Estimated by a model fitted to DFT

## diamond-cubic Ge (space group Fd-3m), interstitial Be next to interstitial vanadium (V, which isn't a vacancy)
ML-estimated DFT-HSE06 results
pair binding energy (positive if bound) for Fermi level in the middle of the gap: 1.1 eV

## monoclinic ZrO2, C_O substitution next to a missing Zr atom
ML-HSE06 results
remark: shallow levels aren't counted
transition level above valence band (+2/0): 2.76 eV